Formula  Theory  Remark  Work of interfacial separation [J/m2]
P63/mmc Os(0001) on P42/nmc ZrO2(001)  ML-r2SCAN+rVV10  this method failed a lab check  1.69
cubic CoSi2 (111) on top of orthorhombic CaTiO3 (010)  ML-r2SCAN+rVV10  this method failed a lab check  1.55
Fd-3m TiW(110) [bcc (110)] on Fm-3m TiC(100)  ML-r2SCAN+rVV10  this method failed a lab check  4.33
orthorhombic BaSiN2 (010) on top of orthorhombic TlI (010), lattice match 2  ML-r2SCAN+rVV10  this method failed a lab check  0.45
cubic HfC (100) on top of tetragonal AlInAs2 (112) [zincblende (110)]  ML-r2SCAN+rVV10  this method failed a lab check  1.00
cubic SrS (100) on top of orthorhombic Ag3Sn (100)  ML-r2SCAN+rVV10  this method failed a lab check  0.67
orthorhombic Co2Si (100) on top of cubic Si (100)  ML-r2SCAN+rVV10  this method failed a lab check  4.69
fcc Au (110) on top of tetragonal Bi2O2Te (103)  ML-r2SCAN+rVV10  this method failed a lab check  1.19
Pbam Ca2SnO4(010) on Pnma Cr3C(011)  ML-r2SCAN+rVV10  this method failed a lab check  3.61
P63/mmc Hf(0001) on Pnnm FeSb2(010)  ML-r2SCAN+rVV10  this method failed a lab check  2.72
orthorhombic Cu2SnTe3 (010) on top of orthorhombic ZnGeN2 (010)  ML-r2SCAN+rVV10  this method failed a lab check  0.80
tetragonal CuAl2 (110) on top of chalcopyrite CaGeN2 (100)  ML-r2SCAN+rVV10  this method failed a lab check  2.62
L12 VRh3 (100) on top of cubic AlAs (110)  ML-r2SCAN+rVV10  this method failed a lab check  3.29
Ccce AuSn4(001) on Fm-3m TiN(100)  ML-r2SCAN+rVV10  this method failed a lab check  0.97
L12 ScRh3 (110) on top of aragonite-type LaBO3 (011)  ML-r2SCAN+rVV10  this method failed a lab check  1.57
P42/nmc ZrO2(100) on P63mc CdSe(11-20)  ML-r2SCAN+rVV10  this method failed a lab check  0.66
cubic SrO (100) on top of monoclinic HgCdO2 (100), lattice match 2  ML-r2SCAN+rVV10  this method failed a lab check  0.63
B20 PdGa (100) on top of NaCl-type ThGe (100)  ML-r2SCAN+rVV10  this method failed a lab check  2.09
P4/mmm MnGa(110) on Im-3 IrP3(110), fit 2  ML-r2SCAN+rVV10  this method failed a lab check  2.49
P-3m1 Ta2C(10-10) on P6/mmm YSi2(10-11)  ML-r2SCAN+rVV10  this method failed a lab check  3.88
Fm-3m Rh(100) on P4/mmm MnAl(001)  ML-r2SCAN+rVV10  this method failed a lab check  5.83
cubic Si (111) on top of monoclinic VS4 (11-1)  ML-r2SCAN+rVV10  this method failed a lab check  1.46
tetragonal La2O2Te (101) on top of TaN (11-20) (P-62m)  ML-r2SCAN+rVV10  this method failed a lab check  0.86
Pm-3m ZrIr3(100) on I-42d CuInS2(110)  ML-r2SCAN+rVV10  this method failed a lab check  2.81
fluorite ThO2 (111) on top of tetragonal ZrSiSe (001)  ML-r2SCAN+rVV10  this method failed a lab check  0.45
cubic TiN (100) on top of cubic Si (110), lattice match 2  ML-r2SCAN+rVV10  this method failed a lab check  1.38
rhombohedral Al2O3 (01-12) on top of hexagonal Mg (10-11), lattice match 3  ML-r2SCAN+rVV10  this method failed a lab check  1.33
CsCl-type NdHg (110) on top of cubic BaSnO3 (100), lattice match 3  ML-r2SCAN+rVV10  this method failed a lab check  2.84
antiperovskite Ti3AlN (110) on top of tetragonal BaWO4 (101)  ML-r2SCAN+rVV10  this method failed a lab check  1.67
orthorhombic YAlO3 (001) on top of hexagonal Zr5Al3C (0001), lattice match 3  ML-r2SCAN+rVV10  this method failed a lab check  2.24
Pnma LaYO3(110) on Pa-3 SrN2O6(111)  ML-r2SCAN+rVV10  this method failed a lab check  0.82
cubic ZnS (110) on top of β-YSF (0001)  ML-r2SCAN+rVV10  this method failed a lab check  0.61